Estimates, from a fitted model

Columns: ML-estimated electrical resistivity [μΩ cm]; ML-estimated mean atomic volume [Å³]; ML-estimated bulk modulus [GPa]; ML-estimated linear thermal expansivity [ppm/°C]; ML-estimated enthalpy of formation [eV per atom]
LaVBi3 108 28 60 15 -0.53
Ti3Ge 95 16.3 119 11 -0.48
EuSiRh 95 21 96 10 -0.9
Au3.58Pt0.42 4.74 16.6 182 14 0.01
PrHfSb 127 26 78 11 -0.9
Mn0.7Zn0.3As0.968 207 19.0 54 13 -0.30
Dy3Si4Ni29B10 65 10.8 200 10 -0.47
Zn3N [P6_322] 47.2 13.8 88 18 0.02
Al2Ag 7.4 16.9 100 19 -0.06
Gd0.94Ho0.06 155 33 38.0 12 -0.08
Cu0.99Co0.01MnSb 78 19.0 60 14 -0.10
Tb3Al3CuGe2 62 19.7 82 13 -0.73
Ru5C2 65 11.4 315 7.4 0.09
V4CoIr2 93 13.3 247 9 -0.34
TlGe2 68 23 53 18 0.11
LaGeRu 104 22 66 11 -0.70
YZr6B6 43.7 14.8 154 6.9 -0.75
Gd3Sn 174 29 47.6 13 -0.58
Ba2Re3O9 104 13.4 149 8.0 -2.2
Mg3Sn8CoSi6 53 22 70 13 -0.07
V2As3 250 15.8 121 12 -0.45
ZrSb 114 24 95 10 -0.9
SnGe3 47.0 25 68 6.5 0.02
Mg3Rh2 18.3 16.8 94 14 -0.41
RbPb2 103 38 19.7 33 -0.25
Ta0.95Nb0.05SiAs 126 16.0 173 9 -0.57
Ti2VC 47.4 13.2 162 7.1 -0.57
CuLaGe2 47.5 20 90 15 -0.65
HoRh2B2N 71 11.9 226 7.4 -0.8
CsTbB4 59 15.1 90 10 -0.35
V2As 139 14.1 161 11 -0.52
EuBi3 84 31 43.4 19 -0.58